Crystal & Space group & Case & Method & Remark & Result \\
\hline
gadolinium(III) oxide (Gd$_{2}$O$_{3}$) & No. 12 & native gadolinium interstitial (Gd$_{i}$), at the allowed chemical potentials that minimize its formation energy & ML-r2SCAN with HSE06 band edges & further charges may be stable & defect formation energy at mid-gap 0.32 eV \\
ordered Hg$_{0.125}$Cd$_{0.875}$Te & No. 216 & tin in an interstitial position (Sn$_{i}$), at the allowed chemical potentials that minimize its formation energy & ML-r2SCAN+rVV10 with HSE06 band edges & further charges may be stable & defect formation energy at mid-gap 1.87 eV \\
Ti$_{3}$SnO$_{8}$ & No. 3 & hydrogen in an interstitial position (H$_{i}$) & an ML model of the study of a defect (r2SCAN, against HSE06's band edges, with one trapped carrier's self-interaction removed) & further charges may be stable & defect formation energy at mid-gap under the most favorable growth conditions -0.56 eV \\
Sr$_{2}$Te$_{3}$O$_{8}$ & No. 15 & strontium vacancy (VSr), at the allowed chemical potentials that minimize its formation energy & ML-r2SCAN with HSE06 band edges & further charges may be stable & defect formation energy at mid-gap 1.61 eV \\
ordered Mg$_{0.125}$Zn$_{0.875}$O & No. 8 & thallium on the zinc site (TlZn), at the allowed chemical potentials that minimize its formation energy & ML-r2SCAN with HSE06 band edges & further charges may be stable & defect formation energy at mid-gap 0.57 eV \\
Sr3Al3SbSi2O14 & P321 & Mg on Al's site, in the growth that favours it most & ML-r2SCAN with HSE06 band edges & further charges may be stable & defect formation energy at mid-gap 0.30 eV \\
GaAsTe & No. 62 & arsenic vacancy (VAs), at the allowed chemical potentials that minimize its formation energy & ML-r2SCAN+rVV10 with HSE06 band edges & further charges may be stable & defect formation energy at mid-gap 1.33 eV \\
AgGeNbO$_{5}$ & No. 15 & strontium on the silver site (SrAg), at the allowed chemical potentials that minimize its formation energy & ML-r2SCAN with HSE06 band edges & further charges may be stable & defect formation energy at mid-gap 0.42 eV \\
high-barium disilicate & - & carbon on the oxygen site (CO), at the allowed chemical potentials that minimize its formation energy & ML-r2SCAN with HSE06 band edges & further charges may be stable & defect formation energy at mid-gap 4.20 eV \\
Ta2O5 & Cm & interstitial H, in the growth that favours it most & ML-r2SCAN with HSE06 band edges & further charges may be stable & defect formation energy at mid-gap 0.11 eV \\
ordered CdTe$_{0.25}$Se$_{0.25}$S$_{0.5}$ & I$\bar{4}$2m & lithium substituting for cadmium, in the growth that favours it most & ML-r2SCAN+rVV10 with HSE06 band edges & further charges may be stable & defect formation energy at mid-gap 0.54 eV \\
Lu$_{2}$ZnO$_{4}$ & No. 164 & fluorine on the oxygen site (FO), at the allowed chemical potentials that minimize its formation energy & ML-r2SCAN with HSE06 band edges & further charges may be stable & defect formation energy at mid-gap -0.14 eV \\
LISe (LiInSe$_{2}$) & No. 33 & cobalt on the indium site (CoIn), at the allowed chemical potentials that minimize its formation energy & ML-r2SCAN+rVV10 with HSE06 band edges & further charges may be stable & defect formation energy at mid-gap 0.70 eV \\
MoCuGe$_{24}$Si$_{32}$P$_{6}$ & No. 1 & phosphorus vacancy (VP), at the allowed chemical potentials that minimize its formation energy & ML-r2SCAN+rVV10 with HSE06 band edges & further charges may be stable & defect formation energy at mid-gap 2.05 eV \\
Tl2ThF6 & P-62m & S on F's site & an ML model of the study of a defect (r2SCAN+rVV10, against HSE06's band edges) & further charges may be stable & defect formation energy at mid-gap under the most favorable growth conditions 2.04 eV \\
Sc$_{2}$Ti$_{3}$N$_{6}$ & No. 12 & nitrogen vacancy (VN), at the allowed chemical potentials that minimize its formation energy & ML-r2SCAN with HSE06 band edges & further charges may be stable & defect formation energy at mid-gap -0.68 eV \\
LaY$_{3}$Tl$_{4}$Cr$_{8}$O$_{32}$ & No. 2 & nitrogen on the oxygen site (NO), at the allowed chemical potentials that minimize its formation energy & ML-r2SCAN with HSE06 band edges & further charges may be stable & defect formation energy at mid-gap 3.84 eV \\
AgZnInS$_{3}$ & No. 8 & cadmium on the silver site (CdAg), at the allowed chemical potentials that minimize its formation energy & ML-r2SCAN+rVV10 with HSE06 band edges & further charges may be stable & defect formation energy at mid-gap 0.13 eV \\
hafnium disulphide (HfS$_{2}$) & No. 160 & aluminum on the hafnium site (AlHf), at the allowed chemical potentials that minimize its formation energy & ML-r2SCAN+rVV10 with HSE06 band edges & further charges may be stable & defect formation energy at mid-gap 0.84 eV \\
Zn$_{4}$Ta$_{2}$O$_{9}$ & No. 165 & vanadium on the zinc site & an ML model of the study of a defect (r2SCAN, against HSE06's band edges) & further charges may be stable & defect formation energy at mid-gap under the most favorable growth conditions -0.64 eV \\
Cu6Ge5TeS10 & Pm & S on Ge's site, in the growth that favours it most & ML-r2SCAN+rVV10 with HSE06 band edges & further charges may be stable & defect formation energy at mid-gap 2.78 eV \\
Sr3Mg2P4 & C2/m & Mg on P's site, in the growth that favours it most & ML-r2SCAN with HSE06 band edges & further charges may be stable & defect formation energy at mid-gap 2.07 eV \\
tungsten(IV) selenide (WSe$_{2}$) & No. 194 & tantalum on the tungsten site (TaW), at the allowed chemical potentials that minimize its formation energy & ML-r2SCAN+rVV10 with HSE06 band edges & further charges may be stable & defect formation energy at mid-gap -0.46 eV \\
apatite-type Sr$_{5}$As$_{3}$O$_{12}$F & - & lead on the arsenic site (PbAs), at the allowed chemical potentials that minimize its formation energy & ML-r2SCAN with HSE06 band edges & further charges may be stable & defect formation energy at mid-gap 2.69 eV \\
CdMnV$_{2}$O$_{7}$ & No. 5 & manganese-on-vanadium antisite (Mn$_{V}$), at the allowed chemical potentials that minimize its formation energy & ML-r2SCAN with HSE06 band edges & further charges may be stable & defect formation energy at mid-gap 1.31 eV \\
Ba2GeTe2Se2 & P21/m & Sb on Ge's site, in the growth that favours it most & ML-r2SCAN+rVV10 with HSE06 band edges & further charges may be stable & defect formation energy at mid-gap 0.83 eV \\
Mg2TiO4 & P4122 & N on O's site, in the growth that favours it most & ML-r2SCAN with HSE06 band edges & further charges may be stable & defect formation energy at mid-gap 2.17 eV \\
BaAgOF & No. 129 & oxygen vacancy (VO), at the allowed chemical potentials that minimize its formation energy & ML-r2SCAN with HSE06 band edges & further charges may be stable & defect formation energy at mid-gap 1.64 eV \\
Sr$_{2}$SnS$_{4}$ & No. 11 & zinc on the strontium site (ZnSr), at the allowed chemical potentials that minimize its formation energy & ML-r2SCAN+rVV10 with HSE06 band edges & further charges may be stable & defect formation energy at mid-gap 1.19 eV \\
Si$_{17}$Ge$_{7}$ & No. 187 & germanium-on-silicon antisite (GeSi), at the allowed chemical potentials that minimize its formation energy & ML-r2SCAN with HSE06 band edges & further charges may be stable & defect formation energy at mid-gap 0.01 eV \\
Al$_{2}$SiSe & No. 115 & selenium vacancy (VSe), at the allowed chemical potentials that minimize its formation energy & ML-r2SCAN+rVV10 with HSE06 band edges & further charges may be stable & defect formation energy at mid-gap 2.43 eV \\
Ag2CdZn3Ga2S8 & P1 & Nd on Cd's site, in the growth that favours it most & ML-r2SCAN with HSE06 band edges & further charges may be stable & defect formation energy at mid-gap 1.24 eV \\